ML-r²SCAN with HSE06 band edges gives Y on Bi's site in AgBiSCl2 (Cmcm) (in the growth that favours it most) (remark: further charges may be stable) a defect formation energy E^f for a mid-gap Fermi level of 0.46 eV.

an ML model of the study of a defect (r²SCAN+rVV10, against HSE06's band edges) gives the Ge(Se) defect in WSe2 (P63/mmc) (remark: further charges may be stable) a formation energy of the defect with the Fermi level at mid-gap, under growth conditions that favour it of 1.87 eV.

an ML model of the study of a defect (r²SCAN, against HSE06's band edges) gives Se on Sr's site in Sr7CaPt2O12 (R32) (remark: further charges may be stable) a formation energy of the defect with the Fermi level at mid-gap, under growth conditions that favour it of 2.65 eV.

ML-r²SCAN+rVV10 with HSE06 band edges gives the Va(Mg) defect in MgGa3SnP5 (C2221) (growth conditions most conducive to defect formation) (remark: further charges may be stable) a defect formation energy E^f for a mid-gap Fermi level of 1.99 eV.

ML-r²SCAN with HSE06 band edges predicts that the O(i) defect in Sr3Mo2O9 (P21/m) (growth conditions most conducive to defect formation) (remark: further charges may be stable) has a defect formation energy E^f for a mid-gap Fermi level of 2.20 eV.

ML-r²SCAN with HSE06 band edges predicts that the Va(As) defect in LaZnAsO (P4/nmm) (growth conditions most conducive to defect formation) (remark: further charges may be stable) has a defect formation energy E^f for a mid-gap Fermi level of 1.04 eV.

ML-r²SCAN with HSE06 band edges gives the H(i) defect in Aurivillius-phase Bi2W2O9 (Pbcn) (growth conditions most conducive to defect formation) (remark: further charges may be stable) a defect formation energy E^f for a mid-gap Fermi level of -0.30 eV.

an ML model of the study of a defect (r²SCAN, against HSE06's band edges) gives the Cl(i) defect in ZnSnO3 (R3c) (remark: further charges may be stable) a formation energy of the defect with the Fermi level at mid-gap, under growth conditions that favour it of 5.65 eV.

an ML model of the study of a defect (r²SCAN, against HSE06's band edges) predicts that the Cd(i) defect in Be4Po3Se (Pmn21) (remark: further charges may be stable) has a formation energy of the defect with the Fermi level at mid-gap, under growth conditions that favour it of 3.24 eV.

ML-r²SCAN+rVV10 with HSE06 band edges predicts that the H(i) defect in Bi2Sb2TeSe5 (Pm) (growth conditions most conducive to defect formation) (remark: further charges may be stable) has a defect formation energy E^f for a mid-gap Fermi level of 1.12 eV.

ML-r²SCAN with HSE06 band edges gives Mg on Al's site in CaAlF5 (C2/c) (in the growth that favours it most) (remark: further charges may be stable) a defect formation energy E^f for a mid-gap Fermi level of -0.95 eV.

ML-r²SCAN+rVV10 with HSE06 band edges gives the S(i) defect in ordered CaSe0.75S0.25 (Pmm2) (growth conditions most conducive to defect formation) (remark: further charges may be stable) a defect formation energy E^f for a mid-gap Fermi level of 1.58 eV.